Estimates, from a fitted model

ML-estimated band gap [eV]:
Ba6SiAl2S11 is 3.57
Cd2Sb2S5.25O1.75 is 2.20
NaSm₂Sb₃S₁₁ is 1.80
MgSnAs₂ is 1.11
RbTb2Ag0.03Cu0.97Se4 is 1.59
Sr₀.₀₆Ba₁.₉₄TeO₅ is 3.75
PtCd₃(OBr₂)₂ is 2.27
CuAuSe is 0.93
GdCaCrS₄ is 1.47
K2Si2Hg3O8 is 3.35
Y(AsO₃)₃ is 4.84
Cs₀.₃Rb₁.₇SnBr₆ is 2.91
Ag₂CaP₄O₁₂ is 4.58
RbCu₄Hg₉Te₆Cl₁₅ is 2.10
Li2In1.8Al0.2GeS6 is 3.45
Li₅InSe₄ is 2.90
YFeS₃ is 0.84
Li₂.₉₁Fe₀.₀₉N is 1.95
Cs₁.₈Rb₀.₂Hg₃Se₄ is 2.02
FeSm₂S₄ [I-43d] is 1.14
Rb₂Tl₃Sb₃S₇ is 1.94
Zn₀.₉₁Sb₀.₀₉O [P6₃mc] is 3.21
Al₀.₆₈In₀.₃₂P is 2.37
KS₁.₇₇BiSe₀.₂₃ is 1.18
Tl₀.₈K₀.₂InSe₂ is 1.59
Si₀.₇₄V₀.₂₁Se₀.₇₅O₁.₂₅ is 2.34
LiIn₀.₉₅Sc₀.₀₅F₄ is 7.60
K3BaAg7S6 is 1.55
Na₂Cd₃(SnTe₄)₂ is 1.09
As₂Te₂O is 1.11
K₆Ta₃.₅₂Nb₀.₄₈S₂₂ is 2.00
Rb₉Nd₃Te₂I₂₆ is 1.75